Estimated by a model fitted to DFT

Mg on the Si site paired with Zn on the C site in 4H-SiC was studied in ML-predicted HSE06 (remark: shallow levels aren't counted), where its -2/-3 level, VBM-referenced equals 2.69 eV.

N on the C sublattice and interstitial Na side by side in diamond was studied in surrogate HSE06 (remark: shallow levels aren't counted), where its +1/0 level below the conduction band minimum equals 2.58 eV.

S in interstitial configuration [+2] in zinc-blende GaAs was studied in ML-estimated r2SCAN, where its diffusion barrier equals 1.25 eV.

Within ML-HSE06, the O_Te-Be_i complex in zinc-blende CdTe is found to have a complex binding energy for total charge 0 of 0.62 eV.